Estimates for ideal, clean interfaces

At the ML-r2SCAN+rVV10 level, R-3m B13C2(01-12) on Fm-3m Au(111) shows a work of separation of 2.78 J/m^2.

At the ML-r2SCAN+rVV10 level, a film of hexagonal WN (0001) on cubic InP (111)A (remark: this method failed a lab check: work of separation) shows a work of separation of 3.8 J/m^2.

According to ML-r2SCAN+rVV10, a film of hexagonal Ru (0001) on cubic NbIr3 (110) has a work of separation of 5.07 J/m^2.

At the ML-r2SCAN+rVV10 level, a film of trigonal Sb2Te (0001) on hexagonal ZnS (0001)A (remark: this method failed a lab check: work of separation) shows a work of separation of 0.44 J/m^2.

At the ML-r2SCAN+rVV10 level, a film of cubic CoSi (110) on orthorhombic Ti3B4 (001) shows a work of separation of 3.6 J/m^2.

At the ML-r2SCAN+rVV10 level, a film of cubic MgPd (111) on cubic MgAu (100) shows a work of separation of 2.53 J/m^2.

According to ML-r2SCAN+rVV10, a film of cubic MgPd (111) on hexagonal Zr2InN (0001) has a work of separation of 3.54 J/m^2.

According to ML-r2SCAN+rVV10, a film of cubic TmTl (110) on cubic Ti3AlC (111) has a work of separation of 2.91 J/m^2.

According to ML-r2SCAN+rVV10, a film of orthorhombic MgTi2O5 (001) on monoclinic HfO2 (10-1) has a work of separation of 1.68 J/m^2.

At the ML-r2SCAN+rVV10 level, P42/mnm SnO2(110) on C2/c LaNbO4(110) shows a work of separation of 0.84 J/m^2.

At the ML-r2SCAN+rVV10 level, a film of hexagonal CdBr2 (0001) [4H polytype] on cubic TlCl (110) shows a work of separation of 0.25 J/m^2.

At the ML-r2SCAN+rVV10 level, a film of hexagonal Nb3Te4 (10-10) on tetragonal BaMoO4 (101) (remark: this method failed a lab check: work of separation) shows a work of separation of 0.94 J/m^2.

According to ML-r2SCAN+rVV10, a film of cubic Ge (110) on cubic Lu2Ti2O7 (110) has a work of separation of 0.83 J/m^2.

According to ML-r2SCAN+rVV10, a film of hexagonal WN (0001) on cubic ZrO2 (111) (remark: this method failed a lab check: work of separation) has a work of separation of 2.48 J/m^2.

According to ML-r2SCAN+rVV10, a film of hexagonal LaCu2 (10-10) on orthorhombic Ba2ZnBi2 (110) (remark: this method failed a lab check: work of separation) has a work of separation of 1.02 J/m^2.

According to ML-r2SCAN+rVV10, a film of orthorhombic Zr3AlN (001) on hexagonal NbB2 (10-11) has a work of separation of 3.29 J/m^2.